Approximate values: calculated results with some random noise added.

Here the E_c(film) - E_c(substrate) for Fm-3m HfO2(110) on R-3m LiCoO2(0001) is given by approximate r2SCAN+rVV10 with HSE06 band edges as 0.4 eV.
Approximate r2SCAN meta-GGA predicts the (0/+) charge transition level above the VBM for the Ag–Al complex (Ag_Zn–Al_Zn) in zinc-blende ZnS (F-43m) to be about 0.30 eV.
Based on approximate r2SCAN+rVV10 with HSE06 band edges, the hole barrier height for R-3m PdCoO2(01-12) on F-43m SiC(110) (remark: this method failed a lab check: a barrier's change between two metals on one substrate) is estimated at about 1.41 eV.
For reference, the approximate HSE06 hybrid DFT binding energy E_b (positive means attraction) for (Mg_Sc–Si_Sc)[0] from Mg_Sc[-] + Si_Sc[+] for the Mg–Si complex (Mg_Sc–Si_Sc) in cubic Sc2O3 (Ia-3) is about -0.1 eV.
Here the ΔG_seg at grain boundaries for Nb in Ag at 450 K is given by approximate r2SCAN meta-GGA as about -0.2 eV.
[approximate HSE06 (Ansatz, on a learned potential's structure, coarse mesh)] The grain boundary segregation energy per defect for a (21-30) grain boundary in Ru with O in hole 1 is -2.5 eV.
What does approximate r2SCAN meta-GGA give for the barrier to long-range migration in three dimensions of interstitial He (He_i) diffusion in fcc Au (remark: The final single points moved r2SCAN's barrier by -0.08 eV, so it depends on the k-points, or on which electronic state a run finds)? 0.4 eV.
In the approximate HSE06 + SOC description of B for Si in plane 3 (site 1, with 4 Si as neighbours) at a contact of amorphous Ti0.50Si0.50 on Si, sample 11, the Φ_Bn shift is 0.4 eV.
The value we adopt for the approximate r2SCAN+rVV10 with HSE06 band edges E_v(film) - E_v(substrate) of Fm-3m CaF2(111) on F-43m BP(111)B is about -4.47 eV.
What does approximate r2SCAN (VASP, unrelaxed, k points: 4, spin orbit: False) give for the energy of segregation from the bulk of Sn-doped a-Hf0.50Si0.50/Si contact sample 3 (dopant on Si site 2, layer 1, coordination: 3 Hf + 3 Si)? about 0.14 eV.
The approximate r2SCAN meta-GGA upper-bound estimate of the three-dimensional migration energy barrier for interstitial W (W_i) diffusion in 4H-SiC (q=0) is 3.54 eV.
Density functional theory with approximate r2SCAN+rVV10 puts the W_sep for the B-type pentoxide-type Ta2O5(100)–TiN(001) interface (remark: this method failed a lab check: a work of adhesion's change between two substrates) at about 1.1 J/m².
If you need the E_v(bottom layer) - E_v(top layer) for the PbFI/PbI2 vdW heterojunction (remark: this method failed a lab check: barrier for holes), approximate r2SCAN+rVV10 with HSE06 band edges gives about 0.30 eV.
